Calculated results with some random noise added

## cubic diamond (carbon), Be_C-Mg_C pair
approximate DFT-HSE06 results
pairing energy for (Be_C–Mg_C)′ formed from Be_C′ + Mg_C× (isolated defects minus complex): 5.23 eV

## β-Si3N4 [P63/m], Al on Si's site next to B on Si's site
approximate DFT-HSE06 results
remark: the host may rearrange around Al_Si–B_Si(+1)
ε(0/+) − Ev: 0.23 eV

## HfZrO4 [Pc], Al on Zr's site next to Ti on Hf's site, an ordered alloy
approximate DFT-HSE06 results
pairing energy for neutral pair from neutral constituents (isolated defects minus complex): -0.01 eV

## HfSiO4 [I41/amd], La on Hf's site next to N on O's site
approximate DFT-HSE06 results
remark: La_Hf–N_O(+1) has rearranged away from the named sites; the host may rearrange around La_Hf–N_O(+1); the host may rearrange around La_Hf–N_O(+3)
ε(+/3+) − Ev: 1.52 eV

## sapphire (aluminium oxide), La_Al-Cuᵢ pair
approximate DFT-HSE06 results
pairing energy for (La_Al–Cuᵢ)• formed from La_Al× + Cuᵢ• (isolated defects minus complex): 0.51 eV

## SiGe [F-43m], F migration by the interstitial mechanism, ordered zinc-blende, charge -1
approximate DFT-r2SCAN results
energy barrier for three-dimensional migration: 1.61 eV

## α-quartz SiO2 [P3221], C on Si's site next to a vacancy of Si
approximate DFT-HSE06 results
remark: C_Si–v_Si(0) may not be converged; the host may rearrange around C_Si–v_Si(-1); C_Si–v_Si can rearrange into a lower defect
ε(-/0) − Ev: 4.3 eV

## m-zirconium oxide, Mg_Zr-Sc_Zr pair
approximate DFT-HSE06 results
remark: the host may rearrange around Mg_Zr–Sc_Zr(0); the host may rearrange around Mg_Zr(+2); the host may rearrange around Sc_Zr(+1)
pairing energy for Fermi level at the host's own trapped hole's level (isolated defects minus complex): 0.36 eV

## zinc-blende aluminum arsenide [F4̄3m, #216], C_As-O_As pair
approximate DFT-HSE06 results
pairing energy for neutral pair from neutral constituents (isolated defects minus complex): 1.83 eV

## β-gallia, C_O-Ti_Ga pair
approximate DFT-HSE06 results
remark: the host may rearrange around C_O–Ti_Ga(+5); C_O–Ti_Ga(+5) may not be converged
pairing energy for (C_O–Ti_Ga)••••• formed from C_O•••• + Ti_Ga• (isolated defects minus complex): -1.36 eV

## BeO [P63mc], F migration by the interstitial mechanism, wurtzite, charge +1
approximate DFT-r2SCAN results
remark: At the highest saddle the closed shell isn't the lowest electronic state
energy barrier for three-dimensional migration: 2.29 eV

## rhombohedral lithium tantalate, Cu hopping between interstitial positions, q=+1
approximate DFT-r2SCAN results
2D migration barrier in the (0 0 1) plane: 0.95 eV

## monoclinic hafnium dioxide [P2₁/c, #14], F_O-S_O pair
approximate DFT-HSE06 results
remark: F_O–S_O(+7) is lower with its parts further apart; F_O–S_O(+7) may not be converged; the host may rearrange around S_O(+6); S_O(+6) may not be converged; a level of F_O–S_O may be missing
pairing energy for (F_O–S_O)••••••• formed from F_O• + S_O•••••• (isolated defects minus complex): -1.03 eV

## diamond-cubic germanium, C_Ge-Liᵢ pair
approximate DFT-HSE06 results
pairing energy for (C_Ge–Liᵢ)• formed from C_Ge× + Liᵢ• (isolated defects minus complex): 0.16 eV

## 2H-molybdenum(IV) sulfide [P6₃/mmc, #194], N_S-Se_S pair
approximate DFT-HSE06 results
remark: N_S–Se_S(-1) has its parts in two layers
pairing energy for (N_S–Se_S)′ formed from N_S′ + Se_S× (isolated defects minus complex): -0.07 eV

## wurtzite aluminum nitride [P6₃mc, #186], O_N-V_N pair
approximate DFT-HSE06 results
ε(0/+) − Ev: 3.34 eV

## zinc-blende boron nitride, Li hopping between interstitial positions, q=+1
approximate DFT-r2SCAN results
energy barrier for three-dimensional migration: 1.44 eV

## α-gallium(III) nitride, Mg_Ga-Si_Ga pair
approximate DFT-HSE06 results
pairing energy for neutral pair from neutral constituents (isolated defects minus complex): 3.46 eV

## wurtzite zinc(II) oxide, As hopping between interstitial positions, q=+3
approximate DFT-HSE06 results
remark: In r2SCAN a form with the displaced host atom further from the guest, or the host further rearranged, lies up to 0.4 eV below the lowest compact form
2D migration barrier in the (0 0 1) plane: 1.02 eV

## IGZO (InGaZnO₄) [P2/m, #10], N_O-V_Zn pair, an ordered alloy
approximate DFT-HSE06 results
remark: the host may rearrange around N_O–v_Zn(0); N_O–v_Zn can rearrange into a lower defect; the host may rearrange around v_Zn(0)
pairing energy for neutral pair from neutral constituents (isolated defects minus complex): 2.18 eV

## α-quartz germanium oxide, Li hopping between interstitial positions, q=+1
approximate DFT-r2SCAN results
migration barrier along [0 0 1]: 0.47 eV

## zinc-blende ZnS, Mn hopping between interstitial positions, q=+2, unpaired electrons: 5
approximate DFT-HSE06 results
energy barrier for three-dimensional migration: 0.78 eV

## rhombohedral lanthanum aluminum oxide, Ni hopping between interstitial positions, q=+1, unpaired electrons: 1
approximate DFT-r2SCAN results
energy barrier for three-dimensional migration: 1.8 eV

## 4H-silicon carbide, antisite Si on the C sublattice next to a vanadium substitutional on Si
approximate DFT-HSE06 results
ε(-/0) − Ev: 1.91 eV